Surrogate-model predictions

silicon-I, complex of an interstitial C atom and an interstitial vanadium atom by ML-HSE06 (remark: shallow levels aren't counted) -> transition level above valence band (+1/0) 0.77 eV
α-quartz SiO2, copper atom at an interstitial site beside germanium replacing a silicon atom by estimated HSE06 (remark: shallow levels aren't counted) -> location of ε(+1/-1) above the valence band edge 5.02 eV
tetragonal SrTiO3, nearest-neighbor pair of a nitrogen interstitial and substitutional sulfur on the oxygen sublattice by ML-estimated HSE06 (remark: shallow levels aren't counted) -> ε(+4/+3) above the valence band maximum 1.22 eV
monoclinic HfO2, nearest-neighbor pair of a hafnium atom at an interstitial site and yttrium at a hafnium site by ML-estimated HSE06 (remark: shallow levels aren't counted) -> E(-1/-2) − E_VBM 5.5 eV
wurtzite AlN [P63mc], Mo_Al-Ti_Al complex by ML-estimated HSE06 (remark: shallow levels aren't counted) -> transition level above valence band (+4/+3) 0.34 eV
wurtzite GaN, O on N's site next to Se on N's site by ML-HSE06 (remark: shallow levels aren't counted) -> ε(+2/0) above the valence band maximum 3.15 eV
HfZrO4 [Pc], Si on Hf's site next to interstitial O, an ordered alloy by estimated HSE06 (remark: shallow levels aren't counted) -> location of ε(+2/+1) above the valence band edge 1.07 eV
wurtzite ZnO, Sc at a Zn site paired with Ti substituting for Zn by ML-predicted HSE06 (remark: shallow levels aren't counted) -> +3/+2 charge-state transition energy above the VBM 1.85 eV